These calculated values have been blurred a little, so none is exact.

Question: For In for Ge in the film (site 11, with 4 Ti, 2 Ge and 1 Si as neighbours) at a contact of amorphous Ti0.50(Si,Ge)0.50 on Si0.5Ge0.5, wide sample 4, what is the ΔSBH for electrons in approximate r2SCAN (VASP, relaxed)? Answer: about 0.01 eV.
System: In_Si at the a-Ti0.33Si0.67/Si contact (plane 3, site 1, 4 Si neighbours, sample 2); functional: approximate r2SCAN (VASP, relaxed); ΔSBH for electrons: about 0.30 eV.
For P_Si at the a-Ti0.50Si0.50/Si interface (wide sample 4, layer 1, site 6, nearest neighbors: 4 Ti, 3 Si), the approximate HSE06 (VASP, unrelaxed) ΔSBH for electrons is about 0.1 eV.
We report the approximate r2SCAN (VASP, relaxed, k points: 4) ΔSBH for electrons for As for Si in plane 5 (site 3, with 4 Si as neighbours) at a contact of amorphous Ti0.50Si0.50 on Si, wide sample 2 as -0.25 eV.
What does approximate HSE06 + spin-orbit coupling give for the ΔSBH for electrons of B for Si in the film (site 4, with 3 Ti, 1 Ge and 2 Si as neighbours) at a contact of amorphous Ti0.50(Si,Ge)0.50 on Si0.5Ge0.5, wide sample 9? 0.06 eV.
Q: What is the approximate HSE06 (Ansatz, unrelaxed, k points: 2, spin: True) ΔSBH for electrons for Si-site Ga at the junction of amorphous Co0.50Si0.50 with Si (sample no. 1, layer 2, site no. 4, local environment: 2 Co, 3 Si)? A: about 0.16 eV.
Approximate r2SCAN (VASP, relaxed) puts the ΔSBH for electrons for substitutional C on Si site 6 (6 Ti, 1 Ge and 1 Si neighbors) in the amorphous Ti0.33(Si,Ge)0.67 contact layer on Si0.5Ge0.5 (sample 2) at -0.06 eV.
Evaluating the ΔSBH for electrons for Sn_Si at the a-Ti0.50Si0.50/Si contact (plane 5, site 1, 4 Si neighbours, sample 23) with approximate r2SCAN (VASP, relaxed) gives about 0.13 eV.
Approximate r2SCAN (VASP, unrelaxed) puts the ΔSBH for electrons for Si-site P at the junction of amorphous Zr0.50Si0.50 with Si (sample no. 2, layer 2, site no. 2, local environment: 1 Zr, 4 Si) at -0.22 eV.
Approximate HSE06 + spin-orbit coupling puts the ΔSBH for electrons for Ga for Si in plane 2 (site 4, with 2 Ti and 4 Si as neighbours) at a contact of amorphous Ti0.50Si0.50 on Si, sample 9 at about 0.17 eV.
The approximate r2SCAN (Ansatz, on VASP's structure, k points: 4) prediction for the ΔSBH for electrons of Ga_Si in the film at the a-Ti0.50(Si,Ge)0.50/Si0.5Ge0.5 interface (sample 11, site 1, coordination: 2 Ge, 2 Si) is 0.22 eV.
